Rough figures, taken from calculations and perturbed at random

approximate hybrid DFT (HSE06) gives Al migration by the vacancy mechanism in Ga2O3 (space group C2/m) (β-phase, on Ga's site, paired with a vacancy of Ga, charge -3) (remark: r2SCAN's barrier changed by -0.31 eV from the smaller supercell to the larger, so it may not be converged in the cell's size) a migration barrier (along [0 1 0]) of 3.33 eV. approximate hybrid DFT (HSE06) gives the complex formed by N incorporated on the O sublattice and F incorporated on the O sublattice (NO–FO) in theta-aluminum(III) oxide a binding energy (positive if they attract) (F_O(-1) + N_O(-1) → F_O–N_O(-2)) of 0.08 eV.